Estimated by a model fitted to DFT

Ti2O (01-11) (P-3m1) on top of Sb2Te (0001) (P-3m1) / ML-estimated r2SCAN+rVV10 / work of separation W_sep: 1.65 J/m^2
Ta3Al2C (110) (P4_132) on top of Gd2Ti2O7 (110) (Fd-3m) / ML-estimated r2SCAN+rVV10 (remark: this method failed a lab check: work of separation) / work of separation W_sep: 2.03 J/m^2
YPd3 (100) (Pm-3m) on top of OsP2 (101) (Pnnm) / ML-estimated r2SCAN+rVV10 (remark: this method failed a lab check: work of separation) / work of separation W_sep: 3.44 J/m^2
Pt2Ge3 (100) (Pnma) on top of AlN (10-10) (P6_3mc) / ML-estimated r2SCAN+rVV10 (remark: this method failed a lab check: work of separation) / work of separation W_sep: 1.85 J/m^2
KZnF3 (100) (Pm-3m) on top of Ca2ZnN2 (001) (I4/mmm) / ML-estimated r2SCAN+rVV10 / work of separation W_sep: 1.1 J/m^2
V6Si5 (110) (Ibam) on top of Ta (110) (Im-3m) / ML-estimated r2SCAN+rVV10 / work of separation W_sep: 4.54 J/m^2
W (111) (Im-3m) on top of RbErO2 (0001) (R-3m) / ML-estimated r2SCAN+rVV10 (remark: this method failed a lab check: work of separation) / work of separation W_sep: 0.43 J/m^2
Fm-3m HfB12(100) on P4/nmm Ba2OTe(001) / ML-estimated r2SCAN+rVV10 (remark: this method failed a lab check: work of separation) / work of separation W_sep: 1.04 J/m^2
Im-3m Fe(111) on Fm-3m Cs2GeF6(111) / ML-estimated r2SCAN+rVV10 (remark: this method failed a lab check: work of separation) / work of separation W_sep: 0.36 J/m^2
Fm-3m Co2MnGa(110) on Im-3m Na(100) / ML-estimated r2SCAN+rVV10 / work of separation W_sep: 1.28 J/m^2
BaAgP (10-12) (P6_3/mmc) on top of RbYS2 (10-14) (R-3m) / ML-estimated r2SCAN+rVV10 / work of separation W_sep: 0.68 J/m^2
Re (10-10) (P6_3/mmc) on top of CdTe (110) (F-43m) / ML-estimated r2SCAN+rVV10 (remark: this method failed a lab check: work of separation) / work of separation W_sep: 1.84 J/m^2
ZrSi2 (010) (Cmcm) on top of Tm (0001) (P6_3/mmc) / ML-estimated r2SCAN+rVV10 / work of separation W_sep: 3.75 J/m^2
Y2C3 (110) (I-43d) on top of Al (100) (Fm-3m) / ML-estimated r2SCAN+rVV10 / work of separation W_sep: 1.96 J/m^2
interface between NiAl (110) and Zr-ended SrZrO3 (101) / ML-estimated r2SCAN+rVV10 (remark: this method failed a lab check: a work of adhesion's change between two substrates) / work of separation W_sep: 1.39 J/m^2
NdMg2 (100) (Fd-3m) on top of SrNb4O6 (001) (P4/mmm) / ML-estimated r2SCAN+rVV10 / work of separation W_sep: 1.99 J/m^2
FePt (100) (P4/mmm) on top of HfSiO4 (101) (I4_1/amd) / ML-estimated r2SCAN+rVV10 (remark: this method failed a lab check: work of separation) / work of separation W_sep: 1.7 J/m^2
Zn2SnO4 (001) (Imma) [spinel (100)] on top of YN (100) (Fm-3m) / ML-estimated r2SCAN+rVV10 / work of separation W_sep: 1.57 J/m^2
LaTe (100) (Fm-3m) on top of Ag2SiO3 (001) (P2_12_12_1) / ML-estimated r2SCAN+rVV10 (remark: this method failed a lab check: work of separation) / work of separation W_sep: 1.96 J/m^2
P-6m2 WC(10-11) on Fd-3m Ge(110) / ML-estimated r2SCAN+rVV10 (remark: this method failed a lab check: work of separation) / work of separation W_sep: 3.15 J/m^2
Nb4AlC3 (0001) (P6_3/mmc) on top of MoO2 (101) (P4_2/mnm) / ML-estimated r2SCAN+rVV10 / work of separation W_sep: 3.68 J/m^2
CuSe2 (101) (Pnnm) on top of PdHg (111) (P4/mmm) / ML-estimated r2SCAN+rVV10 / work of separation W_sep: 1.38 J/m^2
P63/mmc Zr(0001) on I-42d ZnGeAs2(101) / ML-estimated r2SCAN+rVV10 (remark: this method failed a lab check: work of separation) / work of separation W_sep: 2.5 J/m^2
Im-3m Mo(110) on R3m GeTe(11-20) / ML-estimated r2SCAN+rVV10 (remark: this method failed a lab check: work of separation) / work of separation W_sep: 2.62 J/m^2